Zr in the Ti matrix (T = 600 K); ML-r2SCAN; free energy of segregation to grain boundaries -0.2 eV
S in the Ni matrix (T = 750 K); ML-r2SCAN; free energy of segregation to grain boundaries -1.2 eV
Sr in the Cu matrix (T = 450 K); ML-r2SCAN; free energy of segregation to grain boundaries -2.0 eV
Hf in Al at 900 K; ML-r2SCAN; free energy of segregation to grain boundaries -0.3 eV
Bi in the Cu matrix (T = 850 K); ML-r2SCAN; free energy of segregation to grain boundaries -1.0 eV
S in Ru at 600 K; ML-r2SCAN; free energy of segregation to grain boundaries -1.7 eV
N in the Cu matrix (T = 800 K); ML-r2SCAN; free energy of segregation to grain boundaries -0.6 eV
Pb in the Au matrix (T = 750 K); ML-r2SCAN; free energy of segregation to grain boundaries -0.5 eV
Mn in the Pd matrix (T = 550 K); ML-r2SCAN; free energy of segregation to grain boundaries 0.0 eV
Bi in the Ni matrix (T = 650 K); ML-r2SCAN; free energy of segregation to grain boundaries -1.1 eV
As in the Ta matrix (T = 700 K); ML-r2SCAN; free energy of segregation to grain boundaries -1.4 eV
H in the Ir matrix (T = 400 K); ML-r2SCAN; free energy of segregation to grain boundaries -0.6 eV
Mo in the Ni matrix (T = 850 K); ML-r2SCAN; free energy of segregation to grain boundaries -0.3 eV
Pb in the Au matrix (T = 500 K); ML-r2SCAN; free energy of segregation to grain boundaries -0.5 eV
Mg in the Cu matrix (T = 600 K); ML-r2SCAN; free energy of segregation to grain boundaries -0.5 eV
Se in the Pd matrix (T = 450 K); ML-r2SCAN; free energy of segregation to grain boundaries -0.8 eV
P in the Pd matrix (T = 700 K); ML-r2SCAN; free energy of segregation to grain boundaries -1.3 eV
F in Co at 650 K; ML-r2SCAN; free energy of segregation to grain boundaries -1.3 eV
N in Al at 500 K; ML-r2SCAN; free energy of segregation to grain boundaries -0.4 eV
F in the Ta matrix (T = 450 K); ML-r2SCAN; free energy of segregation to grain boundaries -1.5 eV
N in the Al matrix (T = 850 K); ML-r2SCAN; free energy of segregation to grain boundaries -0.3 eV
Te in the Ta matrix (T = 800 K); ML-r2SCAN; free energy of segregation to grain boundaries -0.9 eV
Ga in the Au matrix (T = 500 K); ML-r2SCAN; free energy of segregation to grain boundaries -0.3 eV
Tl in the Mo matrix (T = 750 K); ML-r2SCAN; free energy of segregation to grain boundaries -1.3 eV